Surrogate-model predictions

Calculations on interstitial Mo diffusion in 4H-SiC (charge state +2) with estimated r²SCAN yield a migration barrier of 3.03 eV.